Estimated by a model fitted to DFT

Within surrogate HSE06, the As_Si-Ge_Si pair in diamond cubic Si is found to have a binding energy (positive if they attract) (Fermi level at mid-gap) of -0.01 eV.

The Ga_Zr-Cr_i pair in monoclinic ZrO2 (space group P21/c) was studied in surrogate HSE06, where its fixed-charge binding energy for Ga_Zr(-1) + Cr_i(+3) → Ga_Zr–Cr_i(+2) equals 1.5 eV.

Interstitial copper beside tellurium on the oxygen site in rock-salt MgO was studied in estimated HSE06, where its stabilization energy of the pair in Te_O(0) + Cu_i(+2) → Te_O–Cu_i(+2) equals 0.6 eV.

Hf on Ga's site next to interstitial Mn in wurtzite GaN was studied in estimated HSE06, where its energy released by the reaction Hf_Ga(+1) + Mn_i(+1) → Hf_Ga–Mn_i(+2) equals -0.25 eV.

Within ML-estimated HSE06, substitutional beryllium on the aluminum sublattice next to a hafnium atom occupying an aluminum site in alpha-Al2O3 is found to have a binding energy of the neutral pair of 6.43 eV.

The Sc_Si substitutional defect with Li at an interstitial site as its nearest neighbour in low quartz (SiO2) was studied in ML-predicted HSE06, where its stabilization energy of the pair in Sc_Si(-1) + Li_i(-1) → Sc_Si–Li_i(-2) equals 0.01 eV.

Within ML-predicted HSE06, interstitial F next to interstitial Fe in α-SnO (space group P4/nmm) is found to have an energy gain upon F_i(-1) + Fe_i(+2) → F_i–Fe_i(+1) of 0.8 eV.

Within estimated HSE06, the nearest-neighbour configuration of the C_i defect and the H_i defect in zinc-blende GaAs (space group F-43m) is found to have a neutral binding energy of 2.15 eV.

A V_Al vacancy beside a Sn_Al substitution in wurtzite AlN was studied in surrogate HSE06, where its binding energy with the Fermi level at the valence band's top equals -0.43 eV.

Within estimated HSE06, the I-on-Si substitution and the O interstitial on neighbouring sites in 3C-SiC is found to have a fixed-charge binding energy (q = 0) of 0.47 eV.

A nearest-neighbor pair of a vacant Ce site and Ti in place of one Ce atom in ceria (CeO2) (space group Fm-3m) was studied in ML-HSE06, where its neutral binding energy equals 0.75 eV.

Within ML-estimated HSE06, Sc on Si's site next to interstitial H in β-Si3N4 (space group P63/m) is found to have a fixed-charge binding energy for Sc_Si(-1) + H_i(-1) → Sc_Si–H_i(-2) of -0.18 eV.

Within surrogate HSE06, the nearest-neighbour pair of substitutional Na on the Zr site and Cu on the Hf sublattice in HfZrO4 (space group Pc) (an ordered alloy) is found to have a binding energy (positive if they attract) (Cu_Hf(0) + Na_Zr(-1) → Cu_Hf–Na_Zr(-1)) of 1.35 eV.

Within surrogate HSE06, Ag on Zn's site next to a vacancy of O in wurtzite ZnO is found to have a stabilization energy of the pair in Ag_Zn(-1) + v_O(+2) → Ag_Zn–v_O(+1) of 1.71 eV.

Within ML-estimated HSE06, the Mo_W-Re_W complex in 2H-WSe2 (space group P63/mmc) is found to have a binding energy (Fermi level at the conduction band's bottom) of -0.16 eV.

Within surrogate HSE06, Ti at a site normally held by Al and the O vacancy on neighbouring sites in rhombohedral LaAlO3 (space group R-3c) is found to have a reaction energy gain for Ti_Al(+1) + v_O(+1) → Ti_Al–v_O(+2) of -0.06 eV.

Within surrogate HSE06, F at an interstitial site as a nearest neighbour of B occupying one In site in zinc-blende InP is found to have a binding energy at E_F = the conduction band's bottom of 0.1 eV.

A nearest-neighbor pair of interstitial Co and Nb substituting for B in cubic BN was studied in ML-estimated HSE06, where its reaction energy gain for Nb_B(+1) + Co_i(+1) → Nb_B–Co_i(+2) equals -0.01 eV.

Mg on Si's site next to Sc on Si's site in sinoite (Si2N2O) was studied in estimated HSE06, where its charge-conserving binding energy for Mg_Si(0) + Sc_Si(-1) → Mg_Si–Sc_Si(-1) equals 0.75 eV.

Substitutional Cl on the O site with Y occupying one In site as its nearest neighbour in bixbyite In2O3 (space group Ia-3) was studied in ML-predicted HSE06, where its binding energy, neutral complex from neutral partners equals -0.08 eV.

Within surrogate HSE06, the nearest-neighbour pair of a single Ga vacancy and the Ga monovacancy in β-Ga2O3 is found to have a binding energy (attraction positive) for v_Ga(-2) + v_Ga(-1) → v_Ga–v_Ga(-3) of 0.19 eV.

A nearest-neighbor pair of a lithium interstitial and an extra, interstitial lithium atom in germanium was studied in ML-HSE06, where its binding energy, neutral complex from neutral partners equals 0 eV.

Within surrogate HSE06, Nb on Zn's site next to interstitial Li in zinc-blende ZnS is found to have a binding energy (positive if they attract) (between neutral defects) of 1.15 eV.

Within ML-HSE06, the Ag_B substitutional defect with the Zn-on-B substitution as its nearest neighbour in zinc-blende BAs is found to have a binding energy for Ag_B(0) + Zn_B(-1) → Ag_B–Zn_B(-1) of 0.24 eV.

Be replacing a Ga atom paired with C replacing a P atom in zinc-blende GaP was studied in surrogate HSE06, where its energy lowering upon pairing, Be_Ga(-1) + C_P(-1) + h⁺ → Be_Ga–C_P(-1) equals -0.46 eV.

Within ML-HSE06, B on C's site next to interstitial H in diamond is found to have a Fermi-level-dependent binding energy at the conduction band's bottom of -1.33 eV.

Substitutional Ag on the Ge sublattice next to Ga at a Ge site in rutile GeO2 (space group P42/mnm) was studied in estimated HSE06, where its binding energy (positive if they attract) (Ag_Ge(+1) + Ga_Ge(-1) → Ag_Ge–Ga_Ge(0)) equals 0.66 eV.

Within estimated HSE06, Ga on the Zn site next to Sc in place of one Zn atom in zinc-blende ZnSe is found to have a binding energy (positive if they attract) (Ga_Zn(+1) + Sc_Zn(+1) → Ga_Zn–Sc_Zn(+2)) of -0.25 eV.

Within ML-predicted HSE06, a single Li interstitial as a nearest neighbour of Na at a site normally held by Mo in 2H-MoS2 (space group P63/mmc) is found to have a binding energy (positive if they attract) (between neutral defects) of 2.21 eV.

Substitutional Ta on the Hf sublattice paired with an extra, interstitial Cu atom in monoclinic HfO2 (space group P21/c) was studied in ML-estimated HSE06, where its neutral-state association energy equals 0.66 eV.

A nearest-neighbor pair of a V_F vacancy and a Ta_Ca substitution in fluorite CaF2 was studied in ML-predicted HSE06, where its binding energy with the Fermi level at mid-gap equals -0.52 eV.

Within ML-predicted HSE06, Sb on Si's site next to Sn on Hf's site in zircon-type HfSiO4 is found to have a pair binding energy at total charge -1 of 0.51 eV.